an ML model of a dielectric-dependent hybrid + spin-orbit coupling gives a CaSnO3/Ba0.5Pb0.5TiO3 heterostructure, pseudomorphic on KNbO3(001) (remark: this method failed a lab check) a hole barrier from the first layer into the second of -1.68 eV.
ML-r²SCAN gives amorphous Rb82Hf18 oxide (remark: a learned potential made the glass) a static dielectric constant of 11.6.